Properties predicted by machine learning for materials that may not exist (not first-principles results)

## glassy silicon yttrium lanthanum oxide (Si<sub>0.55</sub>Y<sub>0.39</sub>La<sub>0.06</sub>O<sub>1.775</sub>)
ML-r²SCAN+rVV10 results
remark: a learned potential made the glass
energy of formation from the elements: -3.39 eV atom⁻¹

## glassy MoTe<sub>4</sub>
ML-r²SCAN+rVV10 results
remark: a learned potential made the glass
energy of formation from the elements: -0.07 eV atom⁻¹

## glassy Bi<sub>33.7</sub>Ca<sub>9</sub>O<sub>52.7</sub>N<sub>4.6</sub>
ML-r²SCAN+rVV10 results
remark: a learned potential made the glass
energy of formation from the elements: -1.50 eV atom⁻¹

## amorphous Ti79Zn17Au4 oxide
ML-r²SCAN+rVV10 results
remark: a learned potential made the glass
energy of formation from the elements: -3.03 eV atom⁻¹

## amorphous Sn67Lu25C8 at 2.139 g/cm³
ML-r²SCAN+rVV10 results
remark: a learned potential made the glass
energy of formation from the elements: -0.16 eV atom⁻¹

## amorphous Te66Al34 oxide
ML-r²SCAN+rVV10 results
remark: a learned potential made the glass
energy of formation from the elements: -1.71 eV atom⁻¹

## glassy tantalum silicon yttrium oxide (Ta<sub>0.53</sub>Si<sub>0.36</sub>Y<sub>0.11</sub>O<sub>2.21</sub>)
ML-r²SCAN+rVV10 results
remark: a learned potential made the glass
energy of formation from the elements: -3.08 eV atom⁻¹

## melt-quenched amorphous Co-Nb-B-Ga (21 at.% Nb, 21 at.% B and 10 at.% Ga, balance Co)
ML-DFT-r2SCAN results
remark: a learned potential made the glass
energy of formation from the elements: -0.10 eV atom⁻¹

## glassy Ge-Si (45 at.% Si, balance Ge)
ML-r²SCAN+rVV10 results
remark: a learned potential made the glass
energy of formation from the elements: 0.19 eV atom⁻¹

## amorphous Mo83Al17 oxide
ML-r²SCAN+rVV10 results
remark: a learned potential made the glass
energy of formation from the elements: -2.37 eV atom⁻¹

## glassy Si-S-Ge (36 at.% S and 27 at.% Ge, balance Si)
ML-r²SCAN+rVV10 results
remark: a learned potential made the glass
energy of formation from the elements: -0.18 eV atom⁻¹

## glassy S-Ge-Se (45 at.% Ge and 4 at.% Se, balance S)
ML-r²SCAN+rVV10 results
remark: a learned potential made the glass
energy of formation from the elements: -0.19 eV atom⁻¹